ML-r2SCAN shifted to the HSE06 gap predicts that ScLi3Ba2O6 (space group P4/mmm) has a refractive index at 589 nm (across c) of 2.00.
ML-r2SCAN+rVV10 predicts that C15H9Cl2NO3 (space group P-1) has a volume of 10.6 Å³ per atom.
ML-DFT-r2SCAN predicts that Zn12La (space group I4/mmm) has a daylight through a 10 nm film of 10.0 %.
ML-DFT-r2SCAN gives ScZrFePd (space group Pmc21) a bulk over shear modulus of 2.99.